# A fitted model's guesses (not simulated directly)

When W3V in contact with ZrO2, with 2 interfacial O atoms per nm² is calculated with ML-r²SCAN (remark: a learned potential made the glass), the unrelaxed Wad is 3.41 J m-2. When crystalline ZrTiC2 on amorphous HfO2 with 2 O/nm² between them is calculated with ML-r²SCAN (remark: a learned potential made the glass), the unrelaxed Wad is 3.88 J m-2. When Pb3Sn on amorphous ZrO2 with 4.5 O/nm² between them is calculated with ML-r²SCAN (remark: a learned potential made the glass), the unrelaxed Wad is 2.61 J m-2. We ran ML-r²SCAN on Hf3Cr on amorphous HfSiO4 (remark: a learned potential made the glass) and found that its unrelaxed Wad is 2.99 J m-2. When Al in contact with ZrO2, with 4.5 interfacial O atoms per nm² is calculated with ML-r²SCAN (remark: a learned potential made the glass), the unrelaxed Wad is 3.32 J m-2. When GaZr in contact with Al2O3, with 2 interfacial O atoms per nm² is calculated with ML-r²SCAN (remark: a learned potential made the glass), the unrelaxed Wad is 2.46 J m-2. When crystalline Ti3ZrN4 on amorphous ZrO2 with 2 O/nm² between them is calculated with ML-r²SCAN (remark: a learned potential made the glass), the unrelaxed Wad is 3.68 J m-2. When LaNi in contact with ZrO2 is calculated with ML-r²SCAN (remark: a learned potential made the glass), the unrelaxed Wad is 3.38 J m-2. When largely disordered BaNb in contact with HfO2 is calculated with ML-r²SCAN (remark: a learned potential made the glass), the unrelaxed Wad is 2.81 J m-2. When crystalline TaWC2 on amorphous ZrO2 with 7 O/nm² between them is calculated with ML-r²SCAN (remark: a learned potential made the glass), the unrelaxed Wad is 2.68 J m-2. We ran ML-r²SCAN on Cu3In in contact with Al2O3 (remark: a learned potential made the glass) and found that its unrelaxed Wad is 0.58 J m-2. When crystalline Ta3MoC4 in contact with SiO2 is calculated with ML-r²SCAN (remark: a learned potential made the glass), the unrelaxed Wad is 0.90 J m-2. When crystalline MoTiN2 in contact with HfO2 is calculated with ML-r²SCAN (remark: a learned potential made the glass), the unrelaxed Wad is 1.99 J m-2. We ran ML-r²SCAN on IrW in contact with ZrO2 (remark: a learned potential made the glass) and found that its unrelaxed Wad is 3.04 J m-2. When largely disordered PbW in contact with ZrO2, with 4.5 interfacial O atoms per nm² is calculated with ML-r²SCAN (remark: a learned potential made the glass), the unrelaxed Wad is 2.01 J m-2. When TiSi in contact with HfSiO4 is calculated with ML-r²SCAN (remark: a learned potential made the glass), the unrelaxed Wad is 1.49 J m-2. When HfOs on amorphous ZrO2 is calculated with ML-r²SCAN (remark: a learned potential made the glass), the unrelaxed Wad is 4.08 J m-2. We ran ML-r²SCAN on PdTi in contact with ZrO2 (remark: a learned potential made the glass) and found that its unrelaxed Wad is 3.31 J m-2. We ran ML-r²SCAN on crystalline IrW in contact with HfSiO4 (remark: a learned potential made the glass) and found that its unrelaxed Wad is 1.72 J m-2. We ran ML-r²SCAN on crystalline Ti3Ir in contact with ZrO2 (remark: a learned potential made the glass) and found that its unrelaxed Wad is 4.70 J m-2. When SnTi in contact with HfSiO4 is calculated with ML-r²SCAN (remark: a learned potential made the glass), the unrelaxed Wad is 0.63 J m-2. We ran ML-r²SCAN on AlCd in contact with Al2O3, with 7 interfacial O atoms per nm² (remark: a learned potential made the glass) and found that its unrelaxed Wad is 3.40 J m-2. When largely disordered Be3Ni in contact with ZrO2 is calculated with ML-r²SCAN (remark: a learned potential made the glass), the unrelaxed Wad is 3.46 J m-2. We ran ML-r²SCAN on MnAu in contact with SiO2 (remark: a learned potential made the glass) and found that its unrelaxed Wad is 0.18 J m-2. We ran ML-r²SCAN on crystalline Zr3Mo in contact with ZrO2 (remark: a learned potential made the glass) and found that its unrelaxed Wad is 4.13 J m-2. When CuMo in contact with Al2O3 is calculated with ML-r²SCAN (remark: a learned potential made the glass), the unrelaxed Wad is 1.36 J m-2. We ran ML-r²SCAN on crystalline MoZrC2 in contact with ZrO2 (remark: a learned potential made the glass) and found that its unrelaxed Wad is 1.95 J m-2. We ran ML-r²SCAN on crystalline MoAlN2 in contact with ZrO2 (remark: a learned potential made the glass) and found that its unrelaxed Wad is 2.81 J m-2. When crystalline Hf3Ti in contact with ZrO2, with 2 interfacial O atoms per nm² is calculated with ML-r²SCAN (remark: a learned potential made the glass), the unrelaxed Wad is 4.48 J m-2. When Ti3Co in contact with HfSiO4 is calculated with ML-r²SCAN (remark: a learned potential made the glass), the unrelaxed Wad is 2.86 J m-2. We ran ML-r²SCAN on largely disordered NiCd in contact with Al2O3 (remark: a learned potential made the glass) and found that its unrelaxed Wad is 0.93 J m-2. We ran ML-r²SCAN on FeHf in contact with Al2O3 (remark: a learned potential made the glass) and found that its unrelaxed Wad is 3.19 J m-2.